Machine-learning estimates for possibly hypothetical materials

Calculations on the (001) surface of Cr5SiTe2 (I4/mcm) with an ML model of the study of adsorption in HSE06+D4 (starting from r2SCAN+rVV10's structures) yield a ΔE_S* (HSE06+D4) of -1.84 eV. Calculations on Hf2Nb5Te2 (I4/mmm) with ML-r2SCAN+rVV10 yield a B0 of 83 GPa.